- amorphous Fe88B5Y7: ML-r2SCAN (remark: a learned potential made the glass; the modulus is about 15% above a fully relaxed glass's) elastic modulus 123 GPa